Estimates, from a fitted model

# ML-estimated melting point [K]; ML-estimated linear thermal expansion coefficient [×10⁻⁶ K⁻¹]; ML-estimated bulk modulus K [GPa]; ML-estimated volume per atom V₀ [Å³]; ML-estimated hardness [GPa]
CuTmCaS3 | 1600 13.5 66 20.3 2.93
MoTeTi | 1900 10.5 72 19.73 4.10
Rb2FeCl4 | 830 27.8 20 28.8 0.71
C18H10F3NO6Se4 | 530 25.8 12 12.22 2.01
NiO3 | 890 14.5 80 9.94 9.7
CoIr2Sb | 1600 11.0 220 14.61 5.2
Mg2Ga4GeO10 | 1800 7.4 160 10.76 11.6
strontium diboride (SrB2) [Imma] | 2100 8.6 100 14.91 13.6
TaReGe | 2200 7.2 250 15.57 9.2
Ce2Se2VAu3 | 1600 15.0 90 21.8 2.81
GeO | 1000 15.5 40 15.04 3.52
MgEuCl5 | 850 19.4 28 24.7 1.45
AgCrSn2Se6 [C2/m] | 1000 12.3 44 24.1 1.99
Al3Au8 | 1000 17.4 150 16.28 2.83
Sn4I6O | 620 26.1 19 35.2 0.86
Ag2Y | 1400 15.8 77 21.1 1.31